{"compound": "orthorhombic AuMgRbSe₂", "space_group": "#67", "system": "neutral missing Au atom (VAu), Au-rich", "method": "ML-r2SCAN+rVV10", "E_f [eV]": 1.29}
{"compound": "orthorhombic MgGe₁₅PdPb₂", "space_group": "#59", "system": "neutral missing Mg atom (VMg), Mg-rich", "method": "ML-r2SCAN", "E_f [eV]": 1.64}
{"compound": "SrSi2B2O8", "space_group": "P-1", "system": "neutral Si vacancy, Si-rich", "method": "ML-r2SCAN", "E_f [eV]": 13.36}
{"compound": "triclinic SnPbCd₂Si₂O₁₀", "space_group": "#2", "system": "neutral missing O atom (VO), O-rich", "method": "ML-r2SCAN", "E_f [eV]": 2.01}
{"compound": "triclinic K₂Si₄O₉", "space_group": "#2", "system": "neutral missing O atom (VO), O-rich", "method": "ML-r2SCAN", "E_f [eV]": 5.45}
{"compound": "triclinic Rb₂Cu(H₂P₂O₇)₂·2H₂O", "space_group": "#2", "system": "neutral missing P atom (VP), P-rich", "method": "ML-r2SCAN", "E_f [eV]": 10.17}
{"compound": "tetragonal Sn₁₂GaCa₃", "space_group": "#123", "system": "neutral missing Ca atom (VCa), Ca-rich", "method": "ML-r2SCAN", "E_f [eV]": 2.16}
{"compound": "tetragonal CuGdMgO₄", "space_group": "#107", "system": "neutral missing O atom (VO), O-rich", "method": "ML-r2SCAN", "E_f [eV]": 1.47}
{"compound": "monoclinic InCuSr₂O₄", "space_group": "#14", "system": "neutral missing O atom (VO), O-rich", "method": "ML-r2SCAN+U", "E_f [eV]": 4.28}
{"compound": "Na2Si2S5", "space_group": "Cmcm", "system": "neutral Si vacancy, Si-rich", "method": "ML-r2SCAN", "E_f [eV]": 3.41}
{"compound": "orthorhombic Ti₃BN", "space_group": "#31", "system": "neutral missing N atom (VN), N-rich", "method": "ML-r2SCAN", "E_f [eV]": 4.78}
{"compound": "tetragonal FeCaGeH", "space_group": "#129", "system": "neutral missing Ca atom (VCa), Ca-rich", "method": "ML-r2SCAN", "E_f [eV]": 3.46}
{"compound": "orthorhombic VCu₂BaO₅", "space_group": "#19", "system": "neutral missing vanadium atom (Va_V), V-rich", "method": "ML-r2SCAN", "E_f [eV]": 8.42}
{"compound": "CsTlPbBr6", "space_group": "C2", "system": "neutral Br vacancy, Br-rich", "method": "ML-r2SCAN+rVV10", "E_f [eV]": 1.20}
{"compound": "tetragonal SnZr₂", "space_group": "#139", "system": "neutral missing Zr atom (VZr), Zr-rich", "method": "ML-r2SCAN", "E_f [eV]": 1.74}
{"compound": "orthorhombic AlIn₂Li₃Te₆", "space_group": "#63", "system": "neutral missing Li atom (VLi), Li-rich", "method": "ML-r2SCAN+rVV10", "E_f [eV]": 2.44}
{"compound": "Sr3FeIrO6", "space_group": "R-3c", "system": "neutral O vacancy, O-rich", "method": "ML-r2SCAN", "E_f [eV]": 4.08}
{"compound": "Ga2CuAl8O16", "space_group": "P21/c", "system": "neutral Al vacancy, Al-rich", "method": "ML-r2SCAN", "E_f [eV]": 11.17}
{"compound": "SrNb2O6", "space_group": "P4/mmm", "system": "neutral O vacancy, O-rich", "method": "ML-r2SCAN", "E_f [eV]": 4.38}
{"compound": "orthorhombic Ag₄Te₁₀Au₄SeS", "space_group": "#63", "system": "neutral missing Au atom (VAu), Au-rich", "method": "ML-r2SCAN", "E_f [eV]": 0.81}
{"compound": "HfFeRhSn", "space_group": "F-43m", "system": "neutral Sn vacancy, Sn-rich", "method": "ML-r2SCAN", "E_f [eV]": 2.47}
{"compound": "orthorhombic BiGaSc₄N", "space_group": "#63", "system": "neutral missing N atom (VN), N-rich", "method": "ML-r2SCAN", "E_f [eV]": 4.23}
{"compound": "Ca2AlSi2", "space_group": "C2/m", "system": "neutral Si vacancy, Si-rich", "method": "ML-r2SCAN", "E_f [eV]": 1.23}
{"compound": "tetragonal Pd₂₁Ge₈", "space_group": "#88", "system": "neutral missing Ge atom (VGe), Ge-rich", "method": "ML-r2SCAN", "E_f [eV]": 2.32}
{"compound": "orthorhombic NdNaGeO₄", "space_group": "#60", "system": "neutral missing O atom (VO), O-rich", "method": "ML-HSE06", "E_f [eV]": 3.89}
{"compound": "hexagonal Au₃PtPdLi₃", "space_group": "#190", "system": "neutral missing Au atom (VAu), Au-rich", "method": "ML-r2SCAN", "E_f [eV]": 1.11}
{"compound": "Co2Cu2SiO5", "space_group": "P1", "system": "neutral Si vacancy, Si-rich", "method": "ML-r2SCAN", "E_f [eV]": 7.54}
{"compound": "monoclinic Au₄Ba₃Sb₄", "space_group": "#12", "system": "neutral missing Au atom (VAu), Au-rich", "method": "ML-r2SCAN", "E_f [eV]": 0.56}
{"compound": "tetragonal SnAl₄Sb₂Te", "space_group": "#121", "system": "neutral missing Te atom (VTe), Te-rich", "method": "ML-r2SCAN+rVV10", "E_f [eV]": 4.00}
{"compound": "Mg2Be2ZnCdN4", "space_group": "Cc", "system": "neutral N vacancy, N-rich", "method": "ML-r2SCAN", "E_f [eV]": 2.33}
{"compound": "cubic RhAsSe", "space_group": "#198", "system": "neutral missing Se atom (VSe), Se-rich", "method": "ML-r2SCAN", "E_f [eV]": 3.71}
{"compound": "tetragonal ZnMn", "space_group": "#123", "system": "neutral missing Zn atom (VZn), Zn-rich", "method": "ML-r2SCAN", "E_f [eV]": 1.65}